formula & symmetry & functional & remark & result \\
\hline
bcc Cr(110) on top of perovskite Ti$_{3}$AlC(100) & - & ML-r2SCAN+rVV10 & this method failed a lab check & work of separation 3.83 J/m² \\
Y9Ta4Ni3B5 & I-42m & ML-r2SCAN & - & estimated band gap 0.00 eV \\